A fitted model's guesses for materials that may not exist.

Calculations on the (110) surface of Rb4OBr2 [I4/mmm, #139] with ML-r2SCAN meta-GGA yield a VBM depth below vacuum of 2.23 eV.

Calculations on I4/mmm NbPd3(001) on I-42m Cu2WS4(001) with ML-r2SCAN+rVV10 with HSE06 band edges (remark: this method failed a lab check) yield an n-type barrier height of 0.73 eV.